# Predictions of a model fitted to DFT for possibly hypothetical materials

uranyl chloride in Pnma, #62 | ML-r2SCAN shifted to the HSE06 gap with spin–orbit coupling | predicted onset above band gap: 0.06 eV
Sr2P2O7 in C2/m | ML-r²SCAN | Debye temperature of the mean phonon frequency: 876 K
Au(110)/LiF(100) stack | ML-r2SCAN+rVV10 | interface dipole: 1.0 eV
Sr14CaAlZn2Sn in P-1, #2 | ML-r²SCAN | transverse sound speed: 1.8 km/s
Zn2GeSiP4 in I-4, #82, V_Zn^{0} center, Zn-rich conditions | ML-r²SCAN | unrelaxed formation energy: 3.7 eV
Ca2TaWO6 in R3, #146 | ML-r2SCAN+U shifted to the HSE06 gap | onset of direct absorption at 10 per μm: 2.4 eV
Li4P2S7 in P21/c, #14 | ML-r²SCAN | minimum lattice thermal conductivity: 0.69 W/(m K)
La3Co in Cmcm, #63 | ML-r²SCAN | states at Fermi level with spin-orbit coupling: 1.0 per eV per atom
NiZn2Al in Pm, #6 | ML-r²SCAN | Debye temperature: 400 K
CaB2TeO6 in P21/c, #14 | ML-HSE | birefringence: 0.16
Rb3Sn(HF2)F6 in C2/c, #15 | ML-HSE | refractive index: 1.39
La2Y2PoTeH6 in I-42m, #121 | ML-r²SCAN | transverse sound speed: 2.5 km/s
Ti5ZnIr2 in P-4m2, #115 | ML-r²SCAN | bulk over shear modulus: 3.0
C6H9ClISO in P21/c, #14 | ML-r2SCAN+rVV10 | cohesive energy with spin-orbit coupling: 4.2 eV/atom
La4YCo in C2/m, #12 | ML-r²SCAN | elastic constant (C44): 17 GPa
EuTiOsO6 in P312 | ML-r2SCAN shifted to the HSE06 gap | refractive index at 589 nm (across c): 2.9
CuAgBi2Te2 in P-1 | ML-r2SCAN+rVV10 | states at the Fermi level: 0.15 per eV per atom
Ca4Th3ScNi3Pd in P4mm | ML-r²SCAN | predicted band gap with spin-orbit coupling: 0.0 eV
Nb3Mn8In in Cm, #8 | ML-r²SCAN | least unscreened plasma energy over polarisations: 1.3 eV
Sn9Mo4O3 in P63/mmc, #194 | ML-r²SCAN | vibrational free energy (298 K): -22 meV/atom
Ca2Cu3Ga4 in Fmmm, #69 | ML-r²SCAN | interband ε2 (1.5 eV): 31
C10H9N3O2S2 in P-1, #2 | ML-r2SCAN+rVV10 | cohesive energy: 4.9 eV/atom
InRhS3 in I41/amd, #141, for T = 300 K | ML-r²SCAN | lattice thermal conductivity: 7 W/(m K)
VOF3 in P21/c | ML-r2SCAN+rVV10 | volume: 12 Å³/atom